# Values estimated by a neural network for materials that may not exist (not first-principles results)

crystal & space group & case & functional & adsorption energy of CH3 by r2SCAN [eV] \\
\hline
In1 Pt3 Sn5 & C2/c & (011) slab & ML-r2SCAN & 0.56 \\